Rough figures, taken from calculations and perturbed at random.

Approximate HSE06 puts the E_seg (relative to bulk InP) for C_As or C_P at the In0.5Ga0.5As/InP(001) interface (1.43×10¹⁴/cm²) at about -0.28 eV.
The segregation energy from bulk Si for Bi substituting for Ge or Si at the Si0.5Ge0.5/Si(110) heterointerface (1.19×10¹⁴/cm²) (remark: the alloy is an ordered stand-in), according to approximate HSE06, is about 0.02 eV.
Modelling H in an interfacial interstitial site of the Si-on-Si0.75Ge0.25(001) heterostructure (1.66×10¹⁴/cm²) (remark: the alloy is an ordered stand-in) with approximate HSE06, one finds that the E_seg (relative to bulk Si0.75Ge0.25) is about 0.06 eV.
With exchange and correlation described by approximate HSE06, the segregation energy from bulk Si for Zn_Ge or Zn_Si at the Ge/Si(111) interface (1.95×10¹⁴/cm²) is -0.93 eV.
The short answer is that the approximate r2SCAN E_seg (relative to bulk In0.5Ga0.5As) for Se_As at the In0.5Al0.5As/In0.5Ga0.5As(001) interface (0.72×10¹⁴/cm²) is 0.13 eV.
According to approximate r2SCAN, the E_seg (relative to bulk GaAs) for O_i at the GaAs/Ge(001) heterointerface (1.55×10¹⁴/cm²) (remark: a nearly equal site gives another shift) equals -0.60 eV.
The E_seg (relative to bulk Si0.5Ge0.5) that approximate r2SCAN assigns to substitutional Be on Ge or Si sites at the Si0.5Ge0.5/Ge(001) interface (1.55×10¹⁴/cm²) (remark: the alloy is an ordered stand-in) is about -0.48 eV.
Next is substitutional In on Ge or Si sites at the Si/Si0.75Ge0.25(001) heterointerface (1.66×10¹⁴/cm²) (remark: the alloy is an ordered stand-in), where approximate r2SCAN puts the segregation energy from bulk Si at about -0.16 eV.
At the approximate HSE06 level, the segregation energy from bulk Si for Te substituting for Ge or Si at the Si0.5Ge0.5/Si(001) heterointerface (1.69×10¹⁴/cm²) (remark: the alloy is an ordered stand-in) is about 0.0 eV.
Here the E_seg (relative to bulk AlAs) for interstitial F at the AlAs/GaAs(001) interface (1.56×10¹⁴/cm²) is given by approximate r2SCAN as -0.11 eV.
Applied to Mg in place of Ge or Si at the interface of Si0.5Ge0.5 on Si(111) (1.95×10¹⁴ per cm²) (remark: the alloy is an ordered stand-in), approximate r2SCAN gives the E_seg (relative to bulk Si0.5Ge0.5) as about 0.08 eV.
The approximate r2SCAN value of the E_seg (relative to bulk GaAs) for Si in place of Al or Ga at the interface of Al0.25Ga0.75As on GaAs(001) (1.56×10¹⁴ per cm²) is -0.05 eV.
Density functional theory with approximate r2SCAN puts the segregation energy from bulk Ge for the Li interstitial at the interface between Ge and the Si(001) substrate (0.84×10¹⁴/cm²) at about -0.1 eV.
System: substitutional As on Ge or Si sites at the Ge/Si0.25Ge0.75(001) interface (1.59×10¹⁴/cm²) (remark: the alloy is an ordered stand-in); functional: approximate HSE06; E_seg (relative to bulk Si0.25Ge0.75): -0.09 eV.
Evaluating the E_seg (relative to bulk GaAs) for F_i at the GaAs/Ge(001) heterointerface (0.78×10¹⁴/cm²) with approximate r2SCAN gives -0.13 eV.
